Task: estimate the ML-r2SCAN+rVV10 result for rhombohedral CrI$_{3}$(0001) on top of SiO$_{2}$(100) [P4$_{1}$2$_{1}$2] (remark: this method failed a lab check).
Answer: work of separation 0.50 J/m²

Task: estimate the ML-DFT (r2SCAN) result for Hf$_{2}$Ta$_{2}$InCu$_{4}$Ir$_{2}$ (space group P6$_{3}$/mmc, No. 194).
Answer: bulk modulus 184 GPa

Q: What does ML-DFT (r2SCAN) give for non-crystalline nickel-tungsten-molybdenum (62 at.% Ni, 24 at.% W and 14 at.% Mo) (remark: a learned potential made the glass)?
A: The formation energy is 0.15 eV/atom.

Task: estimate the ML-DFT (r2SCAN) result for FeCoAl$_{12}$ (space group Amm2, No. 38).
Answer: plasma frequency 3.33 eV

Task: estimate the ML-hybrid DFT (HSE06) result for Sc$_{3}$AsTe$_{3}$ (space group C2/m, No. 12).
Answer: predicted band gap 0.00 eV

Q: What does ML-r2SCAN+rVV10 with HSE06 band edges give for Ni incorporated on the Zn sublattice (NiZn) in ZnInNS (space group P3, No. 143) (remark: further charges may be stable)?
A: The transition level above valence band (+1/0) is 0.55 eV.

Q: What does ML-r2SCAN with HSE06 band edges give for the interface between La$_{3}$In and α-Ga$_{2}$O$_{3}$(0001) (remark: this method failed a lab check)?
A: The electron barrier is -0.04 eV.

Q: What does an ML model of a learned potential give for Sr-Si-Ta-O glass (cation ratio Sr:Si:Ta = 45:29:26)?
A: The density is 4.93 g/cm³.